# Approximate values from a learned model for real and hypothetical materials

ML-DFT-HSE06 run on triclinic Ba13Bi3Hf6O39V3 [P-1, triclinic] finished: predicted VBM–CBM gap = 1.64 eV
ML-DFT-r2SCAN run on hexagonal Be6Ge4Zr [P-6m2, hexagonal] finished: bulk elastic modulus = 105 GPa
ML-r²SCAN+rVV10 with HSE06 band edges run on RuAl(110) on Li2CO3(001) (zabuyelite structure) finished: φ_Bn = 3.80 eV
ML-r²SCAN+rVV10 run on monoclinic As15Ba2Co3Ni10Sc3 [Pm, monoclinic] finished: enthalpy of formation = -0.64 eV per atom
ML-DFT-r2SCAN run on tetragonal Bi2CaGa2 [P4/mbm, tetragonal] finished: bulk elastic modulus = 43.3 GPa
ML-r²SCAN+rVV10 run on orthorhombic Br4CdNa2 [Cmmm, orthorhombic] (remark: without LO-TO splitting) finished: highest phonon wavenumber at q = 0 (without LO–TO splitting) = 190 1/cm
ML-r²SCAN+D3 run on silicon-tellurium-sulfur glass (19 at.% Si, 53 at.% Te and 28 at.% S) (remark: a learned potential made the glass) finished: predicted band gap E_g excluding band-tail states = 1.33 eV
ML-r²SCAN+U run on tetragonal Mg30MnO32Zn [P4/mmm, tetragonal], Mg and Zn on each other's sites, charge: 0 finished: close anti-site pair energy = -0.37 eV